{"compound": "AuHg2Sn", "space_group": "Cmce", "system": "(010) surface", "method": "ML-r2SCAN+rVV10", "specific surface energy [J m-2]": 0.53}
{"compound": "non-crystalline Sn27.8Sr8.3O63.9", "method": "ML-r2SCAN with HSE06's shift", "remark": "a learned potential made the glass; this method failed a lab check", "estimated optical band gap (Tauc) [eV]": 2.66}
{"compound": "CaSn0.25Zr0.75O3/Pb0.5Ba0.5TiO3 interface (substrate: YInO3(001))", "method": "an ML model of a dielectric-dependent hybrid with spin–orbit coupling", "remark": "this method failed a lab check", "conduction band lineup (Ba0.5Pb0.5TiO3 measured from CaZr0.75Sn0.25O3) [eV]": -2.38}
{"compound": "tetragonal La2Pd3PtSi4", "space_group": "P-4m2, #115", "method": "ML-r2SCAN", "formation energy per atom [eV atom⁻¹]": -0.98}
{"compound": "MgCr3CdCl10", "space_group": "P43", "method": "ML-HSE06", "estimated bandgap energy [eV]": 2.57}
{"compound": "amorphous S35B27Sc23Ge15 oxide", "method": "ML-r2SCAN+rVV10", "remark": "a learned potential made the glass", "mass per unit volume [g/cm3]": 2.96}
{"compound": "monoclinic I2Pt", "space_group": "P21/c, #14", "method": "ML-r2SCAN+rVV10", "mh* [mₑ]": 1.51}
{"compound": "non-crystalline Si28.2Al5.2Sc1O65.6", "method": "ML-r2SCAN+rVV10", "remark": "a learned potential made the glass", "modulus of elasticity [GPa]": 71}